According to ML-r2SCAN+rVV10 with HSE06 band edges, Ir(100)/Pr2Ti2O7(110) (C2/m), coincidence cell 2 (remark: this method failed a lab check; 4f levels left out) has a Schottky barrier Φn of 2.09 eV.
At the ML-r2SCAN meta-GGA level, GaN(0001) covered by Co shows a specific interfacial energy of 2.78 J m⁻².
At the ML-r2SCAN meta-GGA level, NaMo3Se3 [P63/m] shows a shear elastic modulus of 20.9 GPa.
According to ML-r2SCAN meta-GGA, orthorhombic NiV12Ge3 [Pmmm] has an intraband plasma frequency of 2.10 eV.
At the ML-r2SCAN meta-GGA level, a ZrAl3 gate electrode on a-ZrO2 (remark: a learned potential made the glass; this method failed a lab check) shows an eWF of 3.73 eV.
According to ML-r2SCAN meta-GGA, amorphous Al56Co20Ge12Ti12 oxide (remark: a learned potential made the glass) has a static relative permittivity εr of 10.9.
At the ML-r2SCAN meta-GGA level, Sr3Mg2Cu4 [C2/m] shows a shear elastic modulus of 15.2 GPa.
At the ML-r2SCAN+rVV10 with HSE06 band edges level, the Si3N4(10−10) (α-silicon nitride structure)/Ga(010) interface shows a Schottky barrier Φn of 3.75 eV.